Within ML-r2SCAN+U, monoclinic Ca3Ni3(SbO4)4 (P2_1/c, No. 14) is found to have a modulus of rigidity of 73 GPa. A nitrogen atom occupying a tellurium lattice site in tetragonal barium tritelluride (P-42_1m, No. 113) was studied in ML-hybrid DFT (HSE06) (remark: further charges may be stable), where its (0/−) CTL above the VBM equals 0.63 eV. Within ML-r2SCAN+rVV10, amorphous In–Ge–Te–Se (18 at.% In, 28 at.% Ge, 10 at.% Te and 44 at.% Se) (remark: a learned potential made the glass) is found to have a per-atom formation energy of -0.27 eV atom⁻¹. rhombohedral VCrTeWO8 (R-3, No. 148) was studied in ML-r2SCAN+U, where its effective mass (holes) equals 3.9 m0.